Rough figures, taken from calculations and perturbed at random.

When MgAl2Se4 on SnS (remark: this method failed a lab check: barrier for holes) is treated with approximate r2SCAN+rVV10 with HSE06 band edges, the valence band offset Ev(SnS) − Ev(MgAl2Se4) is 0.2 eV.
Method: approximate r2SCAN; property: diffusion barrier in the (0 1 0) plane (upper limit); structure: diffusion of interstitial Mg in ordered ferroelectric Hf0.5Zr0.5O2 (Pc, No. 7, 2+ charge state); value: 2.70 eV.
Our approximate HSE06 with spin–orbit coupling estimate of the valence band offset Ev(In0.5Al0.5As) − Ev(In0.8125Al0.1875P) for In0.5Al0.5As/In0.8125Al0.1875P on InP(001) is about 0.34 eV.
As for N at an interstitial site next to a substitutional Si impurity at the Hf site in baddeleyite-type HfO2, the metastable transition level ε(4+/3+) measured from the VBM with approximate r2SCAN comes out at about -0.8 eV.
Method: approximate r2SCAN; property: lowest total energy found for defects 4.01 Å apart minus that of the nearest pair in the -2 charge state; structure: Al on Ge's site next to In on Ge's site in diamond-cubic Ge (Fd-3m); value: about -0.4 eV.
At the approximate r2SCAN level, the upper bound on the 3D migration barrier for diffusion of interstitial Sn in rhombohedral YOF (R-3m, No. 166, neutral charge state) (remark: The r2SCAN search in the smaller supercell gave a path whose top lies 0.5 eV above this path's highest saddle in that same cell; In r2SCAN another form that isn't compact lies up to 0.6 eV below the one that the barrier counts from; In r2SCAN the search met a form with two or more host atoms on other elements' sites, 2.4 eV under the path's top; The lowest form's or the saddle's largest moves, in the smaller cell and then in HSE06, add up to over 0.8 Å, so HSE06's value is less sure) is 2.01 eV.
For a system consisting of the In0.3125Ga0.6875As/In0.625Al0.375As0.5P0.5 heterojunction, pseudomorphic on InP(001), the approximate HSE06 with spin–orbit coupling conduction band offset Ec(In0.625Al0.375As0.5P0.5) − Ec(In0.3125Ga0.6875As) is 0.57 eV.
We consider Sn substituting for Si in atomic plane 4 of the interface between amorphous Ti0.33(Si,Ge)0.67 and Si0.5Ge0.5 (site 2, 4 Si nearest neighbours, sample 3), for which the approximate r2SCAN (VASP, relaxed) segregation energy ΔE_seg vs. bulk is 0.12 eV.
In approximate r2SCAN+rVV10 with HSE06 band edges, the Schottky barrier height for holes associated with the cobalt(10-10) [P6_3/mmc]/strontium hydride chloride (001) [P4/nmm] interface (remark: this method failed a lab check: a barrier's change between two metals on one substrate) is about 3.09 eV.
For the dopant segregation energy (interface minus Ge bulk) of Ge on (001)-oriented Si0.25Ge0.75 with Zn occupying Ge or Si lattice sites at the interface (sheet concentration of 1.59×10¹⁴ atoms/cm²) (remark: the alloy is an ordered stand-in), approximate r2SCAN yields 0.01 eV.
Method: approximate HSE06; property: E_bind (positive if bound) for neutral defects; structure: La on Sr's site next to interstitial H in tetragonal SrTiO3 (I4/mcm) (remark: sensitive to the host's soft mode; the perfect host can distort, which the reference lacks); value: -0.06 eV.
The entry for an yttrium monosilicide (111) [Cmcm]/Bi2MoO6(110) [Pca2_1] junction (remark: this method failed a lab check: work of separation) records the approximate r2SCAN+rVV10 work of separation per unit area as 2.20 J/m².
Approximate r2SCAN+rVV10 with HSE06 band edges puts the conduction band offset Ec(CdO) − Ec(AlAs) for a film of cadmium oxide (100) [Fm-3m] on aluminum arsenide (110) [F-43m] at about -1.7 eV.
For a substitutional Sr impurity at the Hf site next to a substitutional C impurity at the O site in monoclinic HfO2, the approximate HSE06 metastable transition level ε(3+/2+) measured from the VBM is 2.13 eV.
Property: segregation energy ΔE_seg vs. bulk; system: P for Si in the film (site 2, with 4 Co and 2 Si as neighbours) at a contact of amorphous Co0.50Si0.50 on Si, sample 1; approximate HSE06 (Ansatz, unrelaxed, k points: 2) value: 0.02 eV.
